Estimates for ideal, clean interfaces

Compound, Functional, Interface separation energy [J/m^2]
Fm-3m K2PdCl6(111) on P42/mnm MgF2(110), estimated r2SCAN+rVV10, 0.29
WTe2(001) on a ZrNi3(10-11) substrate, estimated r2SCAN+rVV10, 1.85